<!-- Al5Co4Ni ML-estimated elastic constant C11: 272 GPa -->